# Values estimated by a neural network

With ML-DFT (r2SCAN), we obtain for a (101)-oriented AsNi surface (Pmma, No. 51) an E_vac − EF of 4.99 eV.
Calculations on BaSrCu2As2 (P-3m1, No. 164) with ML-DFT (r2SCAN) yield a G of 42.1 GPa.
With ML-r2SCAN+rVV10, we obtain for amorphous 30.1Al2O3·49.6HfO2·20.3La2O3 (remark: a learned potential made the glass) a mass density of 6.35 g/cm³.
Calculations on Te on Sb's site in Y3Cu3Sb4 (I-43d) with ML-r2SCAN with HSE06 band edges (remark: further charges may be stable) yield a donor level (+1/0) above Ev of 0.62 eV.
Calculations on the Al2O3/Ba3W interface with ML-DFT (r2SCAN) (remark: a learned potential made the glass) yield an unrelaxed interfacial separation energy per unit area of 2.41 J/m2.
Calculations on La3MgC4 (C2/m, No. 12) with ML-DFT (r2SCAN) yield a G of 32.6 GPa.
With ML-DFT (r2SCAN), we obtain for the ZrO2/ReSi interface, with 4.5 O/nm² at the interface (remark: a learned potential made the glass; this method failed a lab check) an effective gate work function φm,eff of 4.23 eV.
With ML-r2SCAN+rVV10 with HSE06 band edges, we obtain for the ML MoSe2/PtTe2 interface (remark: this method failed a lab check) an n-type Schottky barrier height of 0.62 eV.
Calculations on the ML SnO/MoSi2(110) interface with ML-r2SCAN+rVV10 with HSE06 band edges (remark: this method failed a lab check) yield an n-type Schottky barrier height of 1.62 eV.
With ML-r2SCAN+rVV10, we obtain for C10K6N6O3 (P-1) a valence-band hole effective mass of 20.5 m_e.
With ML-DFT (r2SCAN), we obtain for W3Cu on amorphous HfO2 with 4.5 O/nm² between them (remark: a learned potential made the glass; this method failed a lab check) an effective gate work function φm,eff of 4.37 eV.
With ML-r2SCAN+rVV10 with HSE06 band edges, we obtain for GdScO3(001) grown on Cu2GeS3(010) (remark: 4f levels left out) a hole barrier from GdScO3 into Cu2GeS3 of -2.42 eV.